Estimated by a model fitted to DFT

Formula	Theory	Remark	Work of separation [J/m²]
Mo(110)/YAlO3(010) interface	ML-estimated r²SCAN+rVV10	this method failed a lab check: a work of adhesion's change between two substrates	2.77
film of MoO2(101) [P4_2/mnm] on Pd5B2(100) [C2/c]	ML-estimated r²SCAN+rVV10	-	2.62
film of Mo(111) [Im-3m] on LaCuOSe(100) [P4/nmm]	ML-estimated r²SCAN+rVV10	this method failed a lab check: work of separation	2.01
film of CaAg(010) [Cmcm] on Ir(111) [Fm-3m]	ML-estimated r²SCAN+rVV10	-	2.94
film of LaCd(100) [Pm-3m] on CuMnAs(100) [P4/nmm]	ML-estimated r²SCAN+rVV10	-	2.26
film of Nb2AlC(0001) [P6_3/mmc] on SrPd2(100) [Fd-3m]	ML-estimated r²SCAN+rVV10	-	3.36
Pm-3m ScAl3(100) on Pa-3 PdSb2(100)	ML-estimated r²SCAN+rVV10	-	1.7
film of YSi(111) [Cmcm] on Ag2SiO3(001) [P2_12_12_1]	ML-estimated r²SCAN+rVV10	this method failed a lab check: work of separation	2.32